ML estimates for known or invented materials (not simulated directly)

Q: What does ML-r²SCAN give for a (0001)-oriented Au1 Cd2 Rb1 surface (R3m)?
A: The surface energy σ is 0.26 J/m2.

Task: estimate the ML-r²SCAN+rVV10 with HSE06 band edges result for the Na2S5 (110) (Pnma)/Si (100) (Fd-3m) heterointerface.
Answer: valence band offset ΔE_v (positive if lower in the substrate) -0.76 eV

Q: What does ML-r²SCAN give for a (11-20)-oriented K1 N1 O2 Zr2 surface (R3m)?
A: The work function is 2.39 eV.

Task: estimate the ML-r²SCAN+rVV10 with HSE06 band edges result for the LaZn5 (10-10) (P6/mmm)/Pr2O2Te (103) (I4/mmm) interface (remark: this method failed a lab check; 4f levels left out).
Answer: barrier height Φ_Bn 0.78 eV

Q: What does ML-r²SCAN give for BaHo2MgO5 (Pnma)?
A: The m_h* is 1.90 m₀.

Q: What does ML-r²SCAN give for neutral V_{S} in Cs3 Cu1 S5 W1 (P21/m) (S-rich)?
A: The formation enthalpy is 2.80 eV.

Task: estimate the ML-r²SCAN+rVV10 with HSE06 band edges result for the ZnSe (111)A (F-43m)/PtO2 (100) (Pnnm) heterointerface.
Answer: valence band offset ΔE_v (positive if lower in the substrate) 0.38 eV

Q: What does ML-r²SCAN give for Ag1 O6 Sn1 Te1 (C2/c)?
A: The direction-averaged phonon thermal conductivity of the isotopically pure crystal at 300 K from the Boltzmann transport equation with r2SCAN is 7.5 W m-1 K-1.

Q: What does ML-r²SCAN give for a (101)-oriented Be1 Hf6 N4 surface (Cmcm)?
A: The work function is 3.42 eV.

Q: What does ML-r²SCAN give for Ge5 Sb4 (I4/m)?
A: The α_V/3 at 300 K is 11.6 ppm/K.

Q: What does ML-GGA-PBEsol give for YZr5F4 (C2/m)?
A: The predicted bandgap energy is 0.00 eV.

Q: What does ML-r²SCAN+rVV10 give for amorphous 80Ta2O5-20Al2O3 (mol%) (remark: a learned potential made the glass)?
A: The E is 93 GPa.

Task: estimate the ML-HSE result for CH6GeI3N3 (P21/c).
Answer: predicted bandgap energy 3.32 eV

Q: What does ML-r²SCAN give for As2 Cu2 Sr1 (I4/mmm) (remark: without LO-TO splitting)?
A: The highest-frequency Γ mode without LO–TO splitting is 204 cm⁻¹.

Q: What does ML-r²SCAN+rVV10 give for a film of LaRu2 (111) (Fd-3m) on CsCl (100) (Pm-3m) (remark: this method failed a lab check)?
A: The work of interfacial separation is 0.62 J/m2.

Q: What does ML-r²SCAN give for amorphous SiO2/HfO2 with an oxide layer of 75% Cs and 25% Pb (remark: a learned potential made the glass; this method failed a lab check; the HfO2 is largely crystalline)?
A: The ΔV_T is -1.960 V.

Q: What does ML-r²SCAN give for the (02-21) surface of ZnBe2N2 (R-3m)?
A: The IP is 4.39 eV.

Task: estimate the ML-HSE06+SOC result for the interface of AlP1−xSbx (x = 0.75) with InAs, pseudomorphic on Al0.8125Ga0.1875Sb(001) (remark: this method failed a lab check).
Answer: valence band offset ΔE_v (positive if lower in the second layer) 0.10 eV

Task: estimate the ML-r²SCAN result for a (12-32)-oriented C1 Hf1 Zr1 surface (R3m).
Answer: E_ads of OH (r2SCAN) -2.91 eV

Q: What does ML-r²SCAN+rVV10 give for a (31-1)-oriented La1 Nb4 O18 P3 surface (C2/m)?
A: The work function is 4.33 eV.

Q: What does ML-r²SCAN+rVV10 with HSE06 band edges give for the MoSi2 (110) (I4/mmm)/MoSe2 (0001) (P63/mmc) interface (remark: this method failed a lab check)?
A: The barrier height Φ_Bn is 0.44 eV.

Task: estimate the ML-r²SCAN+rVV10 result for amorphous La53Ti24Si17Al6 oxide (remark: a learned potential made the glass).
Answer: energy of formation from the elements -3.55 eV/atom

Task: estimate the ML-r²SCAN result for Cr5 Cu3 Ir6 Ru3 Si4 Zn3 (Fm-3m).
Answer: plasma frequency 2.22 eV

Q: What does ML-r²SCAN with hybrid band edges give for amorphous Ge0.8Y0.2O1.16N0.5 on GaN (remark: a learned potential made the glass; this method failed a lab check)?
A: The conduction-band offset ΔE_c (insulator relative to the semiconductor) is 0.83 eV.

Task: estimate the ML-r²SCAN+rVV10 result for Al1 Mg1 Sc3 Se7 (P63) (remark: without LO-TO splitting).
Answer: highest-frequency Γ mode without LO–TO splitting 404 cm⁻¹

Q: What does ML-r²SCAN+rVV10 give for Im-3m Cr(110) on Fm-3m YN(100) (remark: this method failed a lab check)?
A: The work of interfacial separation is 1.88 J/m2.

Q: What does ML-HSE give for Rb2MnI2Br4 (I4/mmm)?
A: The predicted bandgap energy is 0.28 eV.

Q: What does ML-r²SCAN give for a PdCu3/H-terminated diamond (001) Schottky contact?
A: The interfacial energy is 1.59 J/m2.

Task: estimate the ML-HSE06+SOC result for the interface of InxGa1−xSb (x = 0.5) with In0.3125Al0.25Ga0.4375Sb, pseudomorphic on In0.375Ga0.625Sb(001) (remark: this method failed a lab check).
Answer: conduction band offset ΔE_c (positive if lower in the first layer) 0.26 eV

Q: What does ML-r²SCAN give for Al1 K2 La1 Se22 Ta9 Y3 (I-42m)?
A: The optical dielectric constant is 10.0.

Q: What does ML-HSE06+SOC give for Si0.09375Ge0.90625/GaP on AlAs0.4375P0.5625(001) (remark: this method failed a lab check)?
A: The conduction band offset ΔE_c (positive if lower in the first layer) is -0.02 eV.

Q: What does ML-HSE give for Cl10 Cs3 I7 Pb1 (P21/m)?
A: The predicted bandgap energy is 2.51 eV.